amorphous Hf0.81Zr0.15Si0.04O1.48N0.35 / ML-r²SCAN (remark: a learned potential made the glass) / ε(0) 21.6
Al2NiCa [#63], V(Ni) (q = 0) center, Ni-rich growth conditions / ML-r²SCAN / E_f 1.81 eV
P6/mmm YSi2(10-11) on Pm-3m SmRh(110), fit 2 / ML-r2SCAN+rVV10 (remark: this method failed a lab check) / work of separation (WoS) 2.41 J/m2
Sc4NdPr3S12 [#5] / ML-r²SCAN / enthalpy of formation -2.31 eV per atom
amorphous Al2O3–OsSr interface, interfacial oxygen 4.5 nm⁻² / ML-r²SCAN (remark: a learned potential made the glass) / rigid work of separation 2.13 J/m2
Ti7H5O2Cl [#4] / ML-HSE / estimated E_g 0.00 eV
Co62B32Ta6 glass / ML-r²SCAN (remark: a learned potential made the glass; the modulus is about 15% above a fully relaxed glass's) / Young modulus 217 GPa
Mn4TaO7 [#42] / ML-r2SCAN+U and HSE06 / optical permittivity ε_opt 4.48
Fe2Ga6AlHf3 [#227] / ML-r²SCAN / Drude plasma frequency 2.16 eV
Al2V5Fe23C9 [P-3m1], (01-12) surface / ML-RPBE / energy of adsorption of CO (GGA-RPBE) -1.93 eV
amorphous Si45Ti35Hf20 oxide / ML-r2SCAN+rVV10 (remark: a learned potential made the glass) / formation energy per atom (E_form) -3.21 eV per atom
VHgAgO4 [#74] / ML-r²SCAN / isotope-pure κ_ph at T = 300 K, averaged over directions (BTE, r2SCAN) 0.94 W m-1 K-1
C4H7K3O12P2 [#2] / ML-r²SCAN / optical permittivity ε_opt 2.29
amorphous In2O3-Al2O3-CaO (27.6 mol% CaO and 20.7 mol% Al2O3, balance In2O3) / ML-r²SCAN (remark: a learned potential made the glass) / ε(0) 13.8
Mo3WC6 (11-23) [#193] / ML-r²SCAN / E_surf 3.07 J/m2
sodium zinc fluoride (NaZnF3) [#63], (010) slab, from the bulk band edges / ML-r²SCAN / ionization potential 6.88 eV
WZnCa2N4 (011) [#31], from the bulk band edges / ML-HSE / ionization potential 3.95 eV
Pb4Li5Cs5O10 [#12] / ML-r2SCAN+U / effective mass of electrons 1.30 m0
amorphous HfO2-GeO2-WO3-Ga2O3 (24.9 mol% GeO2, 12.4 mol% WO3 and 3.6 mol% Ga2O3, balance HfO2) / ML-r2SCAN+rVV10 (remark: a learned potential made the glass) / Young modulus 96 GPa
Ga4GeS4 [#205] / ML-r2SCAN and HSE06 / optical permittivity ε_opt 6.86
amorphous HfSiO4–Pb3Ru interface, interfacial oxygen 2 nm⁻² / ML-r²SCAN (remark: a learned potential made the glass; this method failed a lab check) / eWF 4.65 eV
Cmcm ZrSi2(021) on P-4m2 InGaP2(001) [zincblende (100)] / ML-r2SCAN+rVV10 with HSE06 band edges (remark: this method failed a lab check) / Schottky barrier height for electrons 1.00 eV
Sr solute in Mo at 900 K / ML-r²SCAN / Gibbs free energy of grain boundary segregation -2.20 eV
Sn3Sc4O12 [#1], Sn(Sc) center / ML-HSE (remark: further charges may be stable) / ε(+1/0) − E_v 4.42 eV
Sn6RaO13 (001) [#4] / ML-r²SCAN / ionization potential 6.29 eV
amorphous SrO-Al2O3-SiO2 (27.2 mol% SiO2 and 23.5 mol% Al2O3, balance SrO) / ML-r2SCAN with HSE06's shift (remark: a learned potential made the glass; this method failed a lab check) / estimated E_g (Tauc) 5.52 eV
PdZr2C [#63] / ML-r²SCAN / shear elastic modulus 65 GPa
Pb5Tl7 [#25], Pb_Tl–Tl_Pb double antisite, charge: 0 / ML-r²SCAN / site-exchange energy for two neighboring atoms -0.03 eV
Hf5ScC6 (001) [#12] / ML-r²SCAN / E_surf 2.66 J/m2
amorphous SiO2-Y2O3-Sc2O3-La2O3 (25.5 mol% Y2O3, 6.9 mol% Sc2O3 and 5.5 mol% La2O3, balance SiO2) / an ML model of a learned potential / mass per unit volume 3.98 g/cm^3
Cd4TeSe2S [#121], Nd(Cd) center / ML-r2SCAN+rVV10 with HSE06 band edges (remark: further charges may be stable; 4f levels left out) / ε(+1/0) − E_v 1.52 eV
InCd2AsSe2 (100) [#31] / ML-r²SCAN / E_surf 0.38 J/m2